* Bi2TeSe5 (P-1), neutral Te vacancy, Te-rich: ML-r2SCAN formation enthalpy 1.38 eV
* cubic Pt₃Fe (Pm-3m, cubic), paired Fe-on-Pt and Pt-on-Fe antisites, charge: 0: ML-r2SCAN site-exchange energy for two neighboring atoms 0.81 eV
* monoclinic MoMgO₄ (C2/m, monoclinic), interstitial H atom, defect formation energy minimized over growth conditions: ML-r2SCAN with HSE06 band edges (remark: further charges may be stable) energy of defect formation with the Fermi level at the gap centre 0.38 eV
* In0.3125Al0.6875As/In0.125Al0.875As0.6875Sb0.3125 on GaSb(001): ML-HSE06 with spin–orbit coupling (remark: this method failed a lab check) CBO (In₀.₁₂₅Al₀.₈₇₅As₀.₆₈₇₅Sb₀.₃₁₂₅ relative to In₀.₃₁₂₅Al₀.₆₈₇₅As) 0.19 eV
* hexagonal Au₄IrThLa₄Ca₂ (P-62m, hexagonal): ML-r2SCAN bulk resistivity at room temperature 110 μΩ·cm
* CuMn3Mo2(PO4)6 (P1): ML-r2SCAN+U effective mass of electrons 8.4 mₑ
* triclinic CeCN₂Br (P1, triclinic), neutral N-site vacancy, nitrogen-rich environment: ML-r2SCAN formation enthalpy 2.41 eV
* orthorhombic MgKF₃ (Pnma, orthorhombic), interstitial H atom, defect formation energy minimized over growth conditions: ML-r2SCAN with HSE06 band edges (remark: further charges may be stable) energy of defect formation with the Fermi level at the gap centre 1.88 eV
* monoclinic TiMgLa₂O₆ (C2/m, monoclinic): ML-r2SCAN electronic dielectric constant 4.82
* orthorhombic Cu₃CaO₄ (Cmmm, orthorhombic), neutral O-site vacancy, oxygen-rich environment: ML-r2SCAN formation enthalpy 2.50 eV
* amorphous Ge95Sr5 oxide: ML-r2SCAN+rVV10 (remark: a learned potential made the glass) E-modulus 47.8 GPa
* cubic W (Pm-3n, cubic), dilute-limit Zr incorporation: ML-r2SCAN heat of solution with respect to the pure elemental solute 0.54 eV
* Na2O (Fm-3m): ML-HSE06 electronic dielectric constant 2.64
* cubic Sn₈Fe₃Ti₃Yb₃ (F-43m, cubic): ML-r2SCAN plasma frequency 1.29 eV
* tungsten-cobalt-boron amorphous alloy (63 at.% W, 21 at.% Co and 16 at.% B): ML-r2SCAN (remark: a learned potential made the glass) mass density 16.13 g/cc
* Bi₂Se₃O₁₀(110) with a Na₃AgO₂(001) overlayer, fit 2: ML-r2SCAN+rVV10 (remark: this method failed a lab check) work of separation 0.76 J m⁻²
* SrDyCuO3 (Cmcm): ML-r2SCAN+rVV10 (remark: without LO-TO splitting) highest Γ-point phonon frequency 669 cm-1
* triclinic SnAgYC₃N₃Cl₉ (P-1, triclinic): ML-r2SCAN+rVV10 effective mass of holes 6.8 mₑ
* HgGa4As4Se (R3m), Se on Hg's site: ML-r2SCAN+rVV10 with HSE06 band edges (remark: further charges may be stable) transition level ε(1+/0) measured from the VBM 0.22 eV
* Cs4Zn7Sn6Sb10 (R3m): ML-HSE06 predicted bandgap 0.45 eV
* a-Si₂₄.₄Ta₁₁.₈Y₁.₉O₂₃.₅N₃₈.₄: ML-r2SCAN (remark: a learned potential made the glass) static relative permittivity 12.2
* amorphous Al60Li40 oxynitride with 43% N: ML-r2SCAN (remark: a learned potential made the glass) static relative permittivity 8.9
* orthorhombic MnLu₄S₇ (Pna2₁, orthorhombic): ML-r2SCAN predicted bandgap 1.48 eV
* amorphous Si74Mg26 oxynitride with 40% N: ML-HSE06 (remark: a learned potential made the glass) predicted electronic band gap taking tail states into account 4.30 eV
* monoclinic CdMg₂Se₃ (Cc, monoclinic), interstitial Li atom: an ML model of the study of a defect (r2SCAN+rVV10, against HSE06's band edges) (remark: further charges may be stable) defect formation energy for a midgap Fermi level, minimized over the allowed atomic chemical potentials -0.06 eV
* orthorhombic Mn₁₅GeO₁₇ (Pmm2, orthorhombic): ML-HSE06 electronic dielectric constant 4.44
* InTc/amorphous HfO₂ interface, with 4.5 interfacial O atoms per nm²: ML-r2SCAN (remark: a learned potential made the glass; this method failed a lab check) metal gate effective work function 4.65 eV
* triclinic Ti₄Hf₃Y₃Li₃S₂₀ (P-1, triclinic): ML-r2SCAN+D4 κL (avg., isotopically pure, 300 K, r2SCAN-BTE) 2.07 W/(m K)
* HgZn2O3 (Cc): ML-r2SCAN ε∞ (r2SCAN) 7.20
* cubic Ga₈NiLa₂ (Im-3m, cubic): ML-r2SCAN predicted bandgap 0.00 eV
* Y2Rh (I4/mmm): ML-r2SCAN+rVV10 elastic shear modulus 27.5 GPa
* monoclinic Co₂ScRb₉O₆ (P2₁/c, monoclinic): ML-r2SCAN+rVV10 effective mass of electrons 1.11 mₑ